Approximate values from a learned model for materials that may not exist (not simulated directly):

Calculations on an a-Sc0.9Sm0.1O1.5/GaN stack with ML-r2SCAN with hybrid band edges (remark: a learned potential made the glass; this method failed a lab check; 4f levels left out) yield a conduction band offset (Sc0.9Sm0.1O1.5 relative to GaN) of 1.66 eV.
Calculations on an a-Ti0.8Zr0.2O2/ML WS2 stack with ML-r2SCAN with hybrid band edges (remark: a learned potential made the glass; this method failed a lab check) yield a conduction band offset (Ti0.8Zr0.2O2 relative to WS2) of 0.18 eV.